formula	functional	remark	electron barrier [eV]
PtSb deposited on Si (111), with Ba segregation	ML-r²SCAN with HSE06 band edges	this method failed a lab check	0.6